Surrogate-model predictions for real and hypothetical materials:

ML-r2SCAN meta-GGA predicts that Pd6 Pt2 V1 in Fmmm has an ωp,max of 5.04 eV. ML-r2SCAN+rVV10 gives Ca6 Pt1 Sb2 in P-62m a ρλ along the worst axis of 140 ×10⁻¹⁶ Ω m². ML-r2SCAN meta-GGA predicts that B2 Co5 Li2 Pd1 in P-42m has a magnetization of 0.713 T. ML-r2SCAN meta-GGA predicts that Au1 Mn6 Ru1 in P4/mmm has an imaginary dielectric function ε2 (interband only) at 1.5 eV of 29.5. ML-r2SCAN+rVV10 gives Ir1 O5 Se1 in P21/c an abs((N_↑ − N_↓)/(N_↑ + N_↓)) at EF of 3.6 %. ML-r2SCAN+U+rVV10 gives zirconium dinitrate oxide in Fdd2 a cell volume per atom of 14.0 Å^3/atom. ML-r2SCAN meta-GGA predicts that Sr3Mg3Zr2Al4Zn2Ga4 in P3 has a ratio of absorption cross-section to particle volume for a small sphere suspended in water at wavelengths of 400 to 700 nm of 12.8 μm²/μm³. ML-r2SCAN meta-GGA predicts that Mg1 Pd4 Ti2 Zn1 in R-3m has an imaginary dielectric function ε2 (interband only) at 2 eV of 13.6. ML-r2SCAN+rVV10 with HSE06 band edges predicts that the trigonal AlPO4(10-10)/cubic TiNiSn(110) interface has a CBM of AlPO4 relative to TiNiSn of 2.04 eV. ML-HSE06 hybrid DFT gives As33 Ga28 Mg9 P4 Tl3 (010) in Cmm2 (from the bulk band edges) an electron affinity of 3.77 eV. ML-r2SCAN meta-GGA predicts that SrGaCd2 in P4/mmm has an elastic tensor component C44 of 24.7 GPa. ML-r2SCAN meta-GGA gives Ag1 Ni2 Ru1 in P4/mmm a mass density of 10.5 g/cc.